## TlMg15ScSi7O32 (#8)
ML-r2SCAN results
CBM effective mass: 0.69 mₑ

## K4NaBr5 (Cmcm)
ML-r²SCAN+rVV10 results
hole mass: 3.5 mₑ

## C6H7K2NO9S (P-1)
ML-r²SCAN+U results
shear modulus: 9.2 GPa

## CrSi2 (P6/mmm), (11-21) surface
ML-r2SCAN results
vacuum work function: 4.47 eV